Surrogate-model predictions

According to surrogate DFT-HSE06, the complex formed by aluminum-site boron and a manganese interstitial in AlN (aluminum nitride) (remark: shallow levels aren't counted) has a trap level Et − Ev (-1/0) of 5.33 eV.